Estimates, from a fitted model

Table. ML-estimated Debye temperature [K].
GeLa₄Sb₂ | 206
Al₉Cu₂Eu | 409
InO₆ReSr₂ | 401
Nb2PbO | 225
Eu₀.₉₈Ca₀.₀₂Co₂Si₂ | 336
Cu₉Rh₂Zr | 327
FeCoAs | 343
Ba₃OP₂ | 224